Si(111) contacted by MgAu by ML-r²SCAN with HSE06 band edges (remark: this method failed a lab check) -> n-type Schottky barrier height 0.63 eV
H-terminated diamond(001) contacted by AuCu₃ by ML-r²SCAN with HSE06 band edges (remark: this method failed a lab check) -> n-type Schottky barrier height 4.91 eV
Ge(001) contacted by Hf₂Ga by ML-r²SCAN with HSE06 band edges (remark: this method failed a lab check) -> n-type Schottky barrier height 0.47 eV
Pd2As on AlGaSb2(110) by ML-r²SCAN with HSE06 band edges (remark: this method failed a lab check) -> n-type Schottky barrier height 0.49 eV